Task: estimate the ML-HSE06 with spin–orbit coupling result for Si1−xGex (x = 0.875)/Si1−xGex (x = 0.53125), strained to Si0.75Ge0.25 (001) (remark: this method failed a lab check).
Answer: CBO (second layer relative to the first layer) -0.14 eV

Q: What does ML-DFT-r2SCAN give for Sb0.26Se0.31S0.43 glass (remark: a learned potential made the glass)?
A: The zero-frequency dielectric constant is 16.6.

Task: estimate the ML-DFT-r2SCAN result for CaCu5Sn (P6_3/mmc, #194).
Answer: elastic shear modulus 41.1 GPa

Q: What does ML-r2SCAN+rVV10 with HSE06 band edges give for a film of Al(111) on NaCl(110) (rock salt structure)?
A: The n-type barrier height is 2.41 eV.

Task: estimate the ML-DFT-r2SCAN result for the (10-10) surface of Ni4Co3Si (P-3m1).
Answer: surface formation energy 2.28 J/m^2

Q: What does ML-r2SCAN+rVV10 with HSE06 band edges give for the single-layer PtTe2/Re(0001) interface (remark: this method failed a lab check)?
A: The n-type barrier height is 0.92 eV.

Q: What does ML-DFT-r2SCAN give for Y2NiP3Ir2Ru2 (P-4m2, #115)?
A: The K0 is 195 GPa.

Q: What does ML-r2SCAN+rVV10 give for Fr3PdH5 (211) (P4/mbm, #127)?
A: The surface formation energy is 0.33 J/m^2.